Learned estimates of DFT results (not first-principles results)

When the β-Al$_{0.5}$In$_{0.25}$Ga$_{1.25}$O$_3$–β-Al$_{0.5}$Ga$_{1.5}$O$_3$ heterointerface, pseudomorphic on β-AlGaO$_3$(010) is calculated with an ML model of a dielectric-dependent hybrid + spin-orbit coupling (remark: this method failed a lab check), the valence-band edge of β-Al$_{0.5}$In$_{0.25}$Ga$_{1.25}$O$_3$ above that of β-Al$_{0.5}$Ga$_{1.5}$O$_3$ is 0.08 eV.

We ran an ML model of a dielectric-dependent hybrid + spin-orbit coupling on the β-Ga$_2$O$_3$–β-AlGaO$_3$ heterointerface, pseudomorphic on β-Al$_{0.5}$In$_{0.25}$Ga$_{1.25}$O$_3$(−201) (remark: this method failed a lab check) and found that its valence-band edge of β-Ga$_2$O$_3$ above that of β-AlGaO$_3$ is 0.17 eV.

When the SrSn$_{0.25}$Ti$_{0.75}$O$_3$–PbTiO$_3$ heterointerface, pseudomorphic on YSc$_{0.25}$In$_{0.75}$O$_3$(001) is calculated with an ML model of a dielectric-dependent hybrid + spin-orbit coupling (remark: this method failed a lab check), the valence-band edge of SrSn$_{0.25}$Ti$_{0.75}$O$_3$ above that of PbTiO$_3$ is -1.10 eV.

We ran an ML model of a dielectric-dependent hybrid + spin-orbit coupling on the β-Al$_{0.5}$In$_{0.5}$GaO$_3$–β-Al$_{0.25}$In$_{0.25}$Ga$_{1.5}$O$_3$ heterointerface, pseudomorphic on β-AlIn$_{0.5}$Ga$_{0.5}$O$_3$(010) (remark: this method failed a lab check) and found that its valence-band edge of β-Al$_{0.5}$In$_{0.5}$GaO$_3$ above that of β-Al$_{0.25}$In$_{0.25}$Ga$_{1.5}$O$_3$ is 0.17 eV.

When the K$_{0.5}$Ag$_{0.5}$TaO$_3$–PbHf$_{0.5}$Sn$_{0.5}$O$_3$ heterointerface, pseudomorphic on PbSn$_{0.5}$Ti$_{0.5}$O$_3$(001) is calculated with an ML model of a dielectric-dependent hybrid + spin-orbit coupling (remark: this method failed a lab check), the valence-band edge of K$_{0.5}$Ag$_{0.5}$TaO$_3$ above that of PbHf$_{0.5}$Sn$_{0.5}$O$_3$ is -0.53 eV.

When the β-Al$_{0.5}$In$_{0.25}$Ga$_{1.25}$O$_3$–β-AlGaO$_3$ heterointerface, pseudomorphic on β-Al$_{1.25}$In$_{0.5}$Ga$_{0.25}$O$_3$(010) is calculated with an ML model of a dielectric-dependent hybrid + spin-orbit coupling (remark: this method failed a lab check), the valence-band edge of β-Al$_{0.5}$In$_{0.25}$Ga$_{1.25}$O$_3$ above that of β-AlGaO$_3$ is 0.10 eV.

When the La$_{0.5}$Bi$_{0.5}$Ga$_{0.75}$In$_{0.25}$O$_3$–LaGaO$_3$ heterointerface, pseudomorphic on SrSnO$_3$(001) is calculated with an ML model of a dielectric-dependent hybrid + spin-orbit coupling (remark: this method failed a lab check), the valence-band edge of La$_{0.5}$Bi$_{0.5}$Ga$_{0.75}$In$_{0.25}$O$_3$ above that of LaGaO$_3$ is 0.58 eV.

When the LaScO$_3$–BaSnO$_3$ heterointerface, pseudomorphic on BiYO$_3$(001) is calculated with an ML model of a dielectric-dependent hybrid + spin-orbit coupling (remark: this method failed a lab check), the valence-band edge of LaScO$_3$ above that of BaSnO$_3$ is 0.47 eV.

We ran an ML model of a dielectric-dependent hybrid + spin-orbit coupling on β-AlIn0.25Ga0.75O3/β-Al0.5In0.5GaO3 on β-Ga2O3(010) (remark: this method failed a lab check) and found that its valence-band edge of β-AlIn$_{0.25}$Ga$_{0.75}$O$_3$ above that of β-Al$_{0.5}$In$_{0.5}$GaO$_3$ is -0.29 eV.

We ran an ML model of a dielectric-dependent hybrid + spin-orbit coupling on the KSbO$_3$–PbHfO$_3$ heterointerface, pseudomorphic on Sr$_{0.5}$Ca$_{0.5}$Zr$_{0.25}$Ti$_{0.75}$O$_3$(001) (remark: this method failed a lab check) and found that its valence-band edge of KSbO$_3$ above that of PbHfO$_3$ is -1.41 eV.

When Sr0.5Pb0.5SnO3/AgTaO3 on K0.5Na0.5TaO3(001) is calculated with an ML model of a dielectric-dependent hybrid + spin-orbit coupling (remark: this method failed a lab check), the valence-band edge of Sr$_{0.5}$Pb$_{0.5}$SnO$_3$ above that of AgTaO$_3$ is 0.07 eV.

We ran an ML model of a dielectric-dependent hybrid + spin-orbit coupling on the La$_{0.5}$Bi$_{0.5}$Al$_{0.25}$Sc$_{0.75}$O$_3$–NaNbO$_3$ heterointerface, pseudomorphic on SrHf$_{0.5}$Ti$_{0.5}$O$_3$(001) (remark: this method failed a lab check) and found that its valence-band edge of La$_{0.5}$Bi$_{0.5}$Al$_{0.25}$Sc$_{0.75}$O$_3$ above that of NaNbO$_3$ is 0.52 eV.

When the Ba$_{0.5}$Pb$_{0.5}$TiO$_3$–CaHf$_{0.5}$Sn$_{0.5}$O$_3$ heterointerface, pseudomorphic on Sr$_{0.5}$Pb$_{0.5}$Hf$_{0.25}$Sn$_{0.75}$O$_3$(001) is calculated with an ML model of a dielectric-dependent hybrid + spin-orbit coupling (remark: this method failed a lab check), the valence-band edge of Ba$_{0.5}$Pb$_{0.5}$TiO$_3$ above that of CaHf$_{0.5}$Sn$_{0.5}$O$_3$ is 1.40 eV.

We ran an ML model of a dielectric-dependent hybrid + spin-orbit coupling on the K$_{0.5}$Ag$_{0.5}$TaO$_3$–K$_{0.5}$Na$_{0.5}$NbO$_3$ heterointerface, pseudomorphic on CaZr$_{0.75}$Hf$_{0.25}$O$_3$(001) (remark: this method failed a lab check) and found that its valence-band edge of K$_{0.5}$Ag$_{0.5}$TaO$_3$ above that of K$_{0.5}$Na$_{0.5}$NbO$_3$ is 0.02 eV.

We ran an ML model of a dielectric-dependent hybrid + spin-orbit coupling on KNbO3/SrZr0.5Sn0.5O3 on PbZrO3(001) (remark: this method failed a lab check) and found that its valence-band edge of KNbO$_3$ above that of SrZr$_{0.5}$Sn$_{0.5}$O$_3$ is 0.91 eV.

We ran an ML model of a dielectric-dependent hybrid + spin-orbit coupling on the β-Al$_{0.5}$In$_{0.5}$GaO$_3$–β-Al$_{1.25}$Ga$_{0.75}$O$_3$ heterointerface, pseudomorphic on β-Al$_{0.25}$Ga$_{1.75}$O$_3$(010) (remark: this method failed a lab check) and found that its valence-band edge of β-Al$_{0.5}$In$_{0.5}$GaO$_3$ above that of β-Al$_{1.25}$Ga$_{0.75}$O$_3$ is 0.31 eV.